1. Mg$_{3}$AlB (space group C2/m): ML-r²SCAN cohesive energy (E$_{coh}$) 2.9 eV per atom
2. VB (vanadium monoboride) (space group Fm$\bar{3}$m): ML-r²SCAN cohesive energy (E$_{coh}$) 6.2 eV per atom
3. YSi7Sn7Pt37 (space group R3m): ML-r²SCAN cohesive energy (E$_{coh}$) 5.8 eV per atom
4. Zn4BiSi3 (space group I4/mcm): ML-r²SCAN cohesive energy (E$_{coh}$) 2.5 eV per atom
5. Li5TaMo5Se8 (space group C2): ML-r²SCAN cohesive energy (E$_{coh}$) 4.3 eV per atom
6. Heusler Ni$_{2}$MnIn: ML-r²SCAN cohesive energy (E$_{coh}$) 4.0 eV per atom
7. GdIn3O3 (space group R3m): ML-r²SCAN cohesive energy (E$_{coh}$) 4.7 eV per atom
8. ZrTaNb4 (space group C2/m): ML-r²SCAN cohesive energy (E$_{coh}$) 6.5 eV per atom
9. Sc4Nb2N7 (space group P-3m1): ML-r²SCAN cohesive energy (E$_{coh}$) 6.6 eV per atom
10. La$_{2}$PTe (space group P4$_{1}$2$_{1}$2): ML-r2SCAN+rVV10 cohesive energy (E$_{coh}$) 5.5 eV per atom
11. Cs$_{3}$NbO$_{3}$(O$_{2}$) (space group Pnma): ML-r2SCAN+rVV10 cohesive energy (E$_{coh}$) 4.8 eV per atom
12. YSc$_{5}$Pa$_{2}$Tl$_{6}$ (space group Pm$\bar{3}$m): ML-r²SCAN cohesive energy (E$_{coh}$) 3.7 eV per atom